tetragonal MgPtO$_{4}$ (magnesium platinum oxide) in I4$_{1}$md by ML-r²SCAN+U => elastic stiffness constant C$_{12}$ 28 GPa
orthorhombic Mg$_{6}$LaP$_{5}$ (magnesium lanthanum phosphide) in Cmmm by ML-r²SCAN => elastic stiffness constant C$_{12}$ 28 GPa